Estimates from a network trained on simulations for possibly hypothetical materials:

tetragonal CaLa₃In₁₂ [P4/mmm] was studied in ML-DFT-r2SCAN, where its C66 equals 31.0 GPa.

Within ML-DFT-r2SCAN, Pd8Au2B [Imm2] is found to have a C66 of 50.9 GPa.

orthorhombic CrYSi₃ [Cmcm] was studied in ML-DFT-r2SCAN, where its C66 equals 77.4 GPa.

monoclinic ScTi₂Mn₉ [C2/m] was studied in ML-DFT-r2SCAN, where its C66 equals 71.9 GPa.

Within ML-DFT-r2SCAN, orthorhombic Sc₃AgAu₃ [Imm2] is found to have a C66 of 53.0 GPa.

tetragonal Ti₆ZnAl [P4/mmm] was studied in ML-DFT-r2SCAN, where its C66 equals 83.4 GPa.

Within ML-r2SCAN+rVV10 and r2SCAN, MgGa2Te4 [I-4] is found to have a C66 of 23.3 GPa.

orthorhombic Nd₃AlO₆ [Cmc2₁] was studied in ML-DFT-r2SCAN, where its C66 equals 45.7 GPa.

Within ML-DFT-r2SCAN, orthorhombic Ta₂Zn₃S₈ [Pbam] is found to have a C66 of 19.0 GPa.

Within ML-DFT-r2SCAN, Sr3CaLa2Nb2N8 [Pmn21] is found to have a C66 of 25.7 GPa.

triclinic Gd₄Al₄O₁₁ [P1] was studied in ML-DFT-r2SCAN, where its C66 equals 128.3 GPa.

Within ML-r2SCAN+rVV10, monoclinic SbSeS [C2/m] is found to have a C66 of 17.9 GPa.